Estimated by a model fitted to DFT

## Pm-3m CoAl(110) on Fd-3m Lu2Ti2O7(110)
ML-predicted r²SCAN+rVV10 results
remark: this method failed a lab check: work of separation
work of separation: 1.06 J/m²

## Fm-3m Co(111) on P-6m2 ZrTe(11-20)
ML-predicted r²SCAN+rVV10 results
work of separation: 2.52 J/m²